Estimates, from a fitted model

Columns: ML-estimated fundamental gap [eV]; ML-estimated melting temperature [K]
CdBaSiS4 is 3.74 1387
Tl0.2Ag0.8GaTe2 is 1.02 939
HgRbS3Tb is 3.01 1290
Pb2GaO3Br is 3.27 1078
TlB5PbO9 is 3.57 974
MoV0.005Se1.995 is 1.42 1517
CCu2Cl2O2 is 3.59 569
ZnV2S6 is 0.73 1132
Mg1.61Ga1.39O4 is 5.24 1954
Cs2Cl6O is 2.77 452
ScP0.6As0.4S4 is 2.36 1075
SrLiSbTe3 is 0.82 1025
BeNaBO3 is 6.22 1344
Sr0.06Ba0.94CrO4 (Pnma) is 2.74 1307
lithium europium tetraphosphate is 3.69 1196
InAs0.41P0.59 is 0.94 1229